Q: What does ML-r²SCAN give for AgF₃Cu₄Te₂O₁₂ in C2/m (T = 300 K)?
A: The C_V/V is 2.7 MJ/(m³ K).

Task: estimate the ML-r2SCAN+U result for Mo₂MnCa₃O₉ in C2.
Answer: C11 241 GPa

Task: estimate the ML-r²SCAN result for ScAuBa₂O₆ in Fm-3m.
Answer: Fröhlich polaron constant α of conduction electrons 1.7

Task: estimate the ML-r²SCAN result for NiScSi in Pnma.
Answer: imaginary dielectric function ε_2 (interband only) at 0.75 eV 24